Estimated by a model fitted to DFT

* B2 TiRe (110)/L10 NbIr (110) stack: surrogate r2SCAN+rVV10 work of separation W_sep 5.6 J/m2
* hexagonal MoN (10-10)/rhombohedral Ni3Se2 (10-11) stack: surrogate r2SCAN+rVV10 work of separation W_sep 1.8 J/m2
* orthorhombic YGe3 (010)/trigonal SiTe2 (10-10) stack: surrogate r2SCAN+rVV10 work of separation W_sep 2 J/m2
* cubic YZn (100)/cubic FeNi3 (110) stack: surrogate r2SCAN+rVV10 work of separation W_sep 3.9 J/m2